compound & symmetry & case & functional & remark & result \\
\hline
(0001)-oriented ZrTl$_{2}$ surface & P6$_{3}$/mmc, hexagonal & - & ML-r2SCAN & - & H adsorption energy (r2SCAN) -0.2 eV \\
K$_{6}$PdF$_{8}$ & P$\bar{3}$, trigonal & - & ML-r2SCAN & - & conduction-band effective mass 35 m₀ \\
Ca3PtSn5 & P-62m & - & ML-PBEsol & - & K$_{0}$ 56 GPa \\
(101)-oriented BaIr$_{2}$Si$_{2}$ surface & I4/mmm, tetragonal & - & ML-r2SCAN & - & surface formation energy 1.5 J m-2 \\
La$_{12}$Ru$_{2}$Pt$_{5}$ & C2/m, monoclinic & - & ML-r2SCAN & - & formation energy per atom -0.8 eV atom⁻¹ \\
Al2O3 & Pna21 & Mg on Al's site & ML-HSE06 & further charges may be stable & transition level ε(0/-) measured from the VBM 1.0 eV \\
Sr$_{3}$HfO$_{5}$ & Pmc2$_{1}$, orthorhombic & N$_{\mathrm{O}}$ defect & ML-HSE06 & further charges may be stable & transition level ε(+/0) measured from the VBM 1.2 eV \\
GaAs/Ge$_{0.4375}$Si$_{0.5625}$ heterojunction, coherently strained to (001)-oriented Si$_{0.5}$Ge$_{0.5}$ & - & - & ML-HSE06+SOC & this method failed a lab check & valence band discontinuity ΔE$_{v}$ (positive if higher in GaAs) 0.0 eV \\
TaGa$_{2}$CO$_{4}$ & Cmmm, orthorhombic & - & ML-r2SCAN+U & - & predicted E$_{g}$ 0.0 eV \\
Tl2MnF4 & I4/mmm & - & ML-r2SCAN & - & effective mass of holes 16 m₀ \\
Bi$_{5}$Pd$_{2}$Ge$_{3}$Sb$_{5}$O$_{30}$ & P312, trigonal & - & ML-r2SCAN+rVV10 & - & effective mass of holes 1.8 m₀ \\
amorphous Hf–Zr–O–N (36.3 at.% Hf, 1.9 at.% Zr, 32.8 at.% O and 29.1 at.% N) & - & - & ML-r2SCAN with HSE06's shift & a learned potential made the glass; this method failed a lab check & predicted Tauc-plot optical bandgap 3.2 eV \\
PdSi on top of diamond(001) & - & - & ML-r2SCAN & - & specific interface energy γ$_{i}$ 3.9 J m-2 \\
AuIn$_{2}$ on top of α-Ga$_{2}$O$_{3}$(0001) & - & - & ML-r2SCAN & - & specific interface energy γ$_{i}$ 1.1 J m-2 \\
Ni$_{2}$TiO$_{4}$ & Fd$\bar{3}$m, cubic & - & ML-PBEsol+U & - & ε$_{s}$ 11 \\
Rb3SbO4 & Pnma & - & ML-r2SCAN & - & ε$_{inf}$ 2.7 \\